Surrogate-model predictions

| formula | space group | system | method | result |
|---|---|---|---|---|
| 4H-SiC | - | Fe interstitial in charge state +1 | ML-predicted r2SCAN | migration barrier 2.27 eV |
| AlN | P63mc | Pd in interstitial configuration carrying total charge +2, wurtzite | surrogate r2SCAN | energy barrier for diffusion (excluding formation) 1.53 eV |
| SiO2 | - | Cu(i)(0), α-quartz | estimated r2SCAN | migration barrier 0.14 eV |
| GaAs | F-43m | migration of interstitial Nb, zinc-blende, charge +4 | estimated r2SCAN | migration barrier 1.92 eV |
| LiTaO3 | - | Br(i) [-1], rhombohedral | ML-estimated r2SCAN | rate-limiting migration barrier 1.06 eV |
| cubic BN | - | Nb_int [0] | ML-predicted r2SCAN | migration enthalpy 1.81 eV |
| HfO2 | Pca21 | W migration by the interstitial mechanism, polar orthorhombic, charge +1 | ML-HSE06 | migration barrier 2.63 eV |
| Cu2O | - | As atom at an interstitial site carrying total charge +5, cuprite | estimated r2SCAN | migration barrier 1.15 eV |
| ZrO2 | - | Si on interstitial sites [+2], monoclinic | ML-r2SCAN | migration barrier 2.65 eV |
| Al2O3 | - | W_Al + V_Al complex with charge 0, θ-phase | surrogate r2SCAN | energy barrier for diffusion (excluding formation) 3.16 eV |
| GaP | F-43m | O hopping via vacancies, zinc-blende, on P's site, paired with a vacancy of P, charge +2 | ML-HSE06 | rate-limiting migration barrier 2.67 eV |
| Si3N4 | P63/m | interstitial Nb diffusion, β-phase, charge 0 | ML-estimated HSE06 | hopping barrier for long-range diffusion 0.89 eV |
| In2O3 | Ia-3 | C(i)^+4, bixbyite | surrogate HSE06 | migration barrier 1.81 eV |
| TiO2 | I41/amd | As_O + V_O complex carrying total charge -1, anatase | ML-predicted r2SCAN | energy barrier for diffusion (excluding formation) 2.79 eV |
| La2O3 | P-3m1 | Ta atom at an interstitial site in the +1 charge state, hexagonal | ML-predicted r2SCAN | rate-limiting migration barrier 1.41 eV |
| CdTe | - | K_Cd bound to a nearest-neighbour Cd vacancy, q = -3, zinc-blende | estimated HSE06 | rate-limiting migration barrier 1.53 eV |
| CaF2 | - | interstitial Pt atoms in the 0 charge state, fluorite-type | estimated r2SCAN | diffusion barrier 1.06 eV |
| rutile SnO2 | - | Ge_int with charge +2 | surrogate r2SCAN | rate-limiting migration barrier 1.11 eV |
| ZnSe | - | W_int, q = +1, zinc-blende | ML-r2SCAN | migration barrier 0.98 eV |
| Si | Fd-3m | Nb_Si bound to a nearest-neighbour Si vacancy in charge state -1, diamond-cubic | ML-r2SCAN | long-range migration barrier 2.07 eV |
| GaN | - | Bi interstitial [+3], wurtzite | estimated r2SCAN | kinetic barrier to long-range diffusion 1.51 eV |
| AlAs | F-43m | diffusing Sb interstitials carrying total charge +1, zinc-blende | surrogate HSE06 | migration barrier 0.94 eV |
| Ge | - | Mn in interstitial configuration in the 0 charge state, diamond-cubic | surrogate r2SCAN | hopping barrier for long-range diffusion 0.37 eV |
| GeO2 | P42/mnm | Pt migration by the interstitial mechanism, rutile, charge +4 | estimated r2SCAN | migration barrier 2.13 eV |